# Machine-learning estimates for possibly hypothetical materials

With ML-r²SCAN, we obtain for the (110) face of MnAlGaCu5 (Pmm2) a work function of 4.52 eV.